Surrogate-model predictions for materials that may not exist

Rb₈SbTeAs [Immm, orthorhombic]; ML-r²SCAN+rVV10; hole mass 2.82 m_e
amorphous Al₄Si₈S₆₇Se₂₁; ML-r²SCAN with HSE06's shift (remark: a learned potential made the glass; this method failed a lab check); predicted Tauc gap 2.05 eV
Na₂AlGaSi₂O₈ [P1, triclinic]; ML-HSE06 hybrid DFT; predicted band gap 5.97 eV
junction between KTaO₃ and Ba₀.₅Sr₀.₅ZrO₃, pseudomorphic on BaZrO₃(001); an ML model of a dielectric-dependent hybrid + spin-orbit coupling (remark: this method failed a lab check); hole barrier from the first layer into the second 0.52 eV